{"compound": "amorphous CH (atomic ratio C:H = 84:16, density 1.997 g/cm³)", "method": "ML-r²SCAN+rVV10", "remark": "a learned potential made the glass; the potential biases the coordination", "average CN": 3.1}